Learned estimates of DFT results for possibly hypothetical materials (not simulated directly)

compound & symmetry & theory & highest polar longitudinal optical phonon frequency [cm^-1] \\
\hline
InO$_{2}$ & Pbca & ML-r2SCAN and HSE06 & 777 \\
C7H6BFO3 & P21/c & ML-PBEsol+U & 3442 \\
ErCo(CN)$_{6}$ & P6$_{3}$/mmc & ML-r²SCAN & 2247 \\
AgScSnTe$_{4}$ & I$\bar{4}$ & ML-r2SCAN and r2SCAN+rVV10 & 252 \\
BaAs$_{2}$O$_{6}$ & C222 & ML-r²SCAN & 910 \\
NiSbF$_{5}$ & P$\bar{1}$ & ML-r2SCAN+U and HSE06 & 596 \\
RbZnCl$_{3}$ & Cmcm & ML-r2SCAN+U and HSE06 & 314 \\
NaAlAs2O7 & C2 & ML-r²SCAN & 1012 \\